ML-r²SCAN+rVV10 gives C16H14SrO8 [Ima2] a formation energy of -0.6 eV/atom.

ML-r2SCAN predicts that Zr5Cu3 [P4/mmm] has a formation energy of -0.1 eV/atom.

ML-r²SCAN+rVV10 gives Sr2MgSbAs [Cmc2_1] a formation energy of -1.2 eV/atom.

ML-r2SCAN gives Li4C4Br [P-3m1] a formation energy of -0.5 eV/atom.

ML-r2SCAN predicts that PdIn2SiSe6 [C2/c] has a formation energy of -0.5 eV/atom.

ML-r2SCAN gives La28Al2O41 [P3] a formation energy of -3.5 eV/atom.

ML-r²SCAN+U predicts that CoPtZrO6 [P-31c] has a formation energy of -1.7 eV/atom.

ML-r²SCANh predicts that V7S8 [Fm-3m] has a formation energy of -1.3 eV/atom.

ML-r²SCAN+U gives La2Mg2Te2O11 [P2_1/m] a formation energy of -2.5 eV/atom.

ML-r2SCAN gives CaNd3Ga14Ge2 [P-1] a formation energy of -0.4 eV/atom.

ML-r2SCAN predicts that CaGaCuMoO6 [P-1] has a formation energy of -2.1 eV/atom.

ML-r2SCAN gives Ca3La3Ge12Pt11Rh3 [C2/m] a formation energy of -0.9 eV/atom.